ML-r²SCAN predicts that PtCuAl4Y3Sr [Pm, monoclinic] has a formation energy with SOC of -0.64 eV atom⁻¹. ML-r2SCAN+U predicts that V3CaO8 [P-1, triclinic] has a rate of change of the band gap with pressure of -21 meV/GPa.